{"formula": "monolayer WSSe (S side down) on ZrSiTe", "xc": "ML-r²SCAN+rVV10 with HSE06 band edges", "remark": "this method failed a lab check", "Schottky barrier to the conduction band [eV]": 0.94}
{"formula": "1L-BiOBr/TiC (100) interface", "xc": "ML-r²SCAN+rVV10 with HSE06 band edges", "remark": "this method failed a lab check", "Schottky barrier to the conduction band [eV]": -0.20}
{"formula": "monolayer HfS2 on NbSe2", "xc": "ML-r²SCAN+rVV10 with HSE06 band edges", "remark": "this method failed a lab check", "Schottky barrier to the conduction band [eV]": 0.83}
{"formula": "monolayer GeS on Ta(110)", "xc": "ML-r²SCAN+rVV10 with HSE06 band edges", "remark": "this method failed a lab check", "Schottky barrier to the conduction band [eV]": 1.22}
{"formula": "monolayer MoTe2 on In(001)", "xc": "ML-r²SCAN+rVV10 with HSE06 band edges", "remark": "this method failed a lab check", "Schottky barrier to the conduction band [eV]": 0.46}
{"formula": "monolayer PbI2 on Sb(01-12)", "xc": "ML-r²SCAN+rVV10 with HSE06 band edges", "remark": "this method failed a lab check", "Schottky barrier to the conduction band [eV]": -0.01}
{"formula": "monolayer arsenene on Zn(0001)", "xc": "ML-r²SCAN+rVV10 with HSE06 band edges", "remark": "this method failed a lab check", "Schottky barrier to the conduction band [eV]": 0.64}
{"formula": "monolayer GeS on HfTe2", "xc": "ML-r²SCAN+rVV10 with HSE06 band edges", "remark": "this method failed a lab check", "Schottky barrier to the conduction band [eV]": 1.72}
{"formula": "1L-PtSe₂/Os (101̄0) interface", "xc": "ML-r²SCAN+rVV10 with HSE06 band edges", "remark": "this method failed a lab check", "Schottky barrier to the conduction band [eV]": 1.30}
{"formula": "1L-antimonene/Pd (110) interface", "xc": "ML-r²SCAN+rVV10 with HSE06 band edges", "remark": "this method failed a lab check", "Schottky barrier to the conduction band [eV]": 1.03}
{"formula": "1L-GaSe/Bi (0001) interface", "xc": "ML-r²SCAN+rVV10 with HSE06 band edges", "remark": "this method failed a lab check", "Schottky barrier to the conduction band [eV]": 0.64}
{"formula": "1L-SnO/Pt₃Sn (111) interface", "xc": "ML-r²SCAN+rVV10 with HSE06 band edges", "remark": "this method failed a lab check", "Schottky barrier to the conduction band [eV]": 1.53}
{"formula": "1L-antimonene/TiSe₂ interface", "xc": "ML-r²SCAN+rVV10 with HSE06 band edges", "remark": "this method failed a lab check", "Schottky barrier to the conduction band [eV]": 1.59}
{"formula": "monolayer PdS2 on Cu3Au(111)", "xc": "ML-r²SCAN+rVV10 with HSE06 band edges", "remark": "this method failed a lab check", "Schottky barrier to the conduction band [eV]": 0.53}
{"formula": "1L-GaTe/Ag (110) interface", "xc": "ML-r²SCAN+rVV10 with HSE06 band edges", "remark": "this method failed a lab check", "Schottky barrier to the conduction band [eV]": 0.39}
{"formula": "1L-GaSe/ZrC (100) interface", "xc": "ML-r²SCAN+rVV10 with HSE06 band edges", "remark": "this method failed a lab check", "Schottky barrier to the conduction band [eV]": 0.51}